Predictions of a model fitted to DFT for materials that may not exist (not first-principles results):

1. Si (space group Fd-3m), Al on Si's site: ML-r²SCAN with HSE06 band edges (remark: further charges may be stable) acceptor ionization energy (-1/0) 0.05 eV
2. trigonal SrMg2As2(0001) contacted by monoclinic Ni3Sn4(100): ML-r²SCAN+rVV10 with HSE06 band edges (remark: this method failed a lab check) electron barrier height 0.91 eV
3. 1L-PdSe2 supported on Cu(111): ML-r²SCAN+rVV10 with HSE06 band edges (remark: this method failed a lab check) electron barrier height 0.91 eV
4. bilayer GeS: ML-r²SCAN+rVV10 (remark: this method failed a lab check) ideal work of separation 0.461 J/m²